Surrogate-model predictions

{"compound": "monoclinic HfO2", "system": "Y_Hf-O_i complex", "method": "surrogate HSE06", "energy lowering upon pairing, Y_Hf(0) + O_i(+2) → Y_Hf–O_i(+2) [eV]": 0.72}
{"compound": "silicon", "system": "vacancy-mediated Co_Si (V_Si partner) carrying total charge +1", "method": "ML-estimated r2SCAN", "kinetic barrier to long-range diffusion [eV]": 1.23}
{"compound": "monoclinic ZrO2", "system": "Ni on Zr's site next to Ta on Zr's site", "method": "ML-HSE06", "remark": "shallow levels aren't counted", "thermodynamic charge transition level (+1/0) from the valence band [eV]": 1.38}
{"compound": "zinc-blende SiC", "system": "Pd on C's site next to Sb on Si's site", "method": "estimated HSE06", "remark": "shallow levels aren't counted", "+1/0 level, VBM-referenced [eV]": 0.98}